CsRb₂PaO₄ in C2/m was studied in ML-r2SCAN meta-GGA, where its strongest infrared line's intensity equals 1710 km/mol.
Within ML-r²SCAN+U and HSE06, SrMn₃(P₂O₇)₂ in P2₁/c is found to have a strongest infrared line's intensity of 1899 km/mol.
Within ML-r2SCAN meta-GGA, Ba₄SrSn₅O₁₅ in P4/mmm is found to have a strongest infrared line's intensity of 4533 km/mol.
Within ML-r²SCAN and HSE06, Ca₄GdO(BO₃)₃ in Cm is found to have a strongest infrared line's intensity of 2957 km/mol.
Within ML-r²SCAN+rVV10 and r²SCAN, YTeO₃(NO₃) in Cmce is found to have a strongest infrared line's intensity of 1588 km/mol.
RbAlO2 in Pmmm was studied in ML-r2SCAN meta-GGA, where its strongest infrared line's intensity equals 648 km/mol.
Within ML-r²SCAN+U and HSE06, Ba2Co(VO4)2 in P21/c is found to have a strongest infrared line's intensity of 1911 km/mol.
Within ML-r2SCAN meta-GGA, Ag2O3 in Fdd2 is found to have a strongest infrared line's intensity of 660 km/mol.
C₁₇H₁₁N₃ in P1̄ was studied in ML-r2SCAN meta-GGA, where its strongest infrared line's intensity equals 1288 km/mol.
LiCaP₃O₉ in P1̄ was studied in ML-r2SCAN meta-GGA, where its strongest infrared line's intensity equals 1358 km/mol.
AgSO₄ in C2/c was studied in ML-r²SCAN and HSE06, where its strongest infrared line's intensity equals 2250 km/mol.
Within ML-r²SCAN+U and HSE06, TlCoMo₂O₈ in Pnma is found to have a strongest infrared line's intensity of 2374 km/mol.
Ba₂SrY₆Zn₃S₁₅ in P2₁ was studied in ML-r2SCAN meta-GGA, where its strongest infrared line's intensity equals 1305 km/mol.
Mg₈Te₇SeO₃₂ in I4₁/a was studied in ML-r²SCAN+U and HSE06, where its strongest infrared line's intensity equals 3481 km/mol.
Within ML-r2SCAN meta-GGA, Sr3GeO4(O2) in Pbcn is found to have a strongest infrared line's intensity of 676 km/mol.
Within ML-r²SCAN+U and HSE06, Ca₂Ni₃O₈ in Pm is found to have a strongest infrared line's intensity of 1637 km/mol.
Within ML-r²SCAN+U and HSE06, RbW₃Cl₉ in P3̄ is found to have a strongest infrared line's intensity of 304 km/mol.
monoclinic double perovskite Sr₂GdTaO₆ was studied in ML-r2SCAN meta-GGA, where its strongest infrared line's intensity equals 1367 km/mol.
BiMg2MnO6 in P1 was studied in ML-r²SCAN+U and HSE06, where its strongest infrared line's intensity equals 1056 km/mol.
TiBi3S2O12 in P21/c was studied in ML-r2SCAN meta-GGA, where its strongest infrared line's intensity equals 2559 km/mol.
CsVB₂F₁₃ in Pc was studied in ML-r²SCAN+rVV10 and HSE06, where its strongest infrared line's intensity equals 1439 km/mol.
Within ML-r2SCAN meta-GGA, La₃Ag₃Sb₄ in I4̄3d is found to have a strongest infrared line's intensity of 840 km/mol.
ZnIn2GeAs4 in I-42m was studied in ML-r2SCAN meta-GGA, where its strongest infrared line's intensity equals 553 km/mol.
CuAl₅Se₈ in C2 was studied in ML-r²SCAN+rVV10 and r²SCAN, where its strongest infrared line's intensity equals 1027 km/mol.